Estimated by a model fitted to DFT

Formula  Theory  Remark  Interfacial work of separation [J m⁻²]
rhombohedral Ga₂O₃ (011̄2)/wurtzite-derived Zn₂PN₃ (100)  estimated r2SCAN+rVV10  -  2.6
orthorhombic LaRh (111)/hexagonal Mg (0001)  estimated r2SCAN+rVV10  -  1.62
orthorhombic Pt₃Ge₂ (101)/X₁-La₂SiO₅ (100)  estimated r2SCAN+rVV10  this method failed a lab check: work of separation  1.06
orthorhombic W₂C (101)/rock-salt InTe (110)  estimated r2SCAN+rVV10  -  2.25
bcc Li (111)/rock-salt NdS (100)  estimated r2SCAN+rVV10  -  0.96
B2 PrMg (100)/rock-salt MgO (100)  estimated r2SCAN+rVV10  this method failed a lab check: work of separation  0.65
Fm-3m Au(110) on P63/mmc InGaO3(0001)  estimated r2SCAN+rVV10  this method failed a lab check: work of separation  0.99
Fm-3m Al(110) on Cmc21 WP2(111)  estimated r2SCAN+rVV10  -  2.28
Fm-3m Al(110) on R-3m RbErO2(0001)  estimated r2SCAN+rVV10  this method failed a lab check: work of separation  0.28
pyrite-type PdSb₂ (100)/rock-salt PaAs (100)  estimated r2SCAN+rVV10  -  1.42
cubic GaSb (110)/orthorhombic Sc₂Se₃ (001)  estimated r2SCAN+rVV10  -  0.37
oP₁₀-CrB₄ (100)/AlB2-type YSi₂ (101̄0)  estimated r2SCAN+rVV10  -  3.8
Ni(001) on NiSi(210) (MnP structure)  estimated r2SCAN+rVV10  this method has passed no lab check, and failed one on pairs that react  4.16
B2 HoRh (110)/cubic SrF₂ (110)  estimated r2SCAN+rVV10  this method failed a lab check: work of separation  0.84
cubic Co₂MnGa (100)/tetragonal Ca₄As₂O (001)  estimated r2SCAN+rVV10  this method failed a lab check: work of separation  1.61
P4/mmm CoPt(100) on Pnma BiF3(010)  estimated r2SCAN+rVV10  this method failed a lab check: work of separation  0.91
rock-salt TbTe (100)/rock-salt ThP (100)  estimated r2SCAN+rVV10  -  1.4
Im-3m K(110) on I4/mcm Mo2B(211)  estimated r2SCAN+rVV10  -  1.1
Na(110) on GaPO4(01−12) (berlinite structure)  estimated r2SCAN+rVV10  this method failed a lab check: a work of adhesion's change between two substrates  1.6
cubic MgAu (100)/tetragonal Zr₃GeO₈ (001)  estimated r2SCAN+rVV10  this method failed a lab check: work of separation  2.23
cubic ScAl₃ (110)/rock-salt LiF (100)  estimated r2SCAN+rVV10  this method failed a lab check: work of separation  0.61
β-W (100)/cubic CsH (100)  estimated r2SCAN+rVV10  this method failed a lab check: work of separation  1.23
CsCl-type LiTl (110)/cubic Mo₃Si (110)  estimated r2SCAN+rVV10  -  2.56
Ir(001) on Li3PO4(110) (lithiophosphate structure)  estimated r2SCAN+rVV10  this method failed a lab check: a work of adhesion's change between two substrates  0.66
β-Mo₂N (001)/ε-Cu₁₅Si₄ (100)  estimated r2SCAN+rVV10  -  2.91
α-V₂C (110)/orthorhombic Sr₃GeO (100)  estimated r2SCAN+rVV10  this method failed a lab check: work of separation  2.25
fcc Co (111)/orthorhombic BaAg₂ (011)  estimated r2SCAN+rVV10  -  1.91
P63/mmc PtSb(10-10) on P6/mmm LaGa2(0001)  estimated r2SCAN+rVV10  -  2.27
hexagonal WC (101̄0)/cubic TiW (100) [bcc (100)]  estimated r2SCAN+rVV10  -  5.33
CsCl-type SmRh (110)/perovskite LaLuO₃ (100)  estimated r2SCAN+rVV10  this method failed a lab check: work of separation  1.77
tetragonal Cr₅B₃ (112)/β-Ba₂TiO₄ (001)  estimated r2SCAN+rVV10  this method failed a lab check: work of separation  1.51
fcc Ni (100)/B20 PdGa (111)  estimated r2SCAN+rVV10  -  3.41